The (11-2) surface of Tl2AmP2S7 (space group P21/c) was studied in ML-r2SCAN+rVV10, where its surface energy equals 0.3 J/m2.
Within ML-r2SCAN, intermetallic Zn6In5Ir5Pd4 (space group Fm-3m) is found to have a formation energy of -0.3 eV/atom.